Estimates, from a fitted model

Columns: ML-estimated longitudinal sound velocity [km·s⁻¹]; ML-estimated energy of formation [eV/atom]; ML-estimated volume per atom [Å³ per atom]
cubic IrP$_{0.5}$Sb$_{0.5}$Zr (F$\bar{4}$3m) = 5.0 -1.15 18.7
YAgCl$_{4}$ = 3.40 -1.96 26
Ga0.95Al0.05Fe = 5.2 -0.20 13.2
NaSbTe$_{3}$ = 2.48 -0.36 33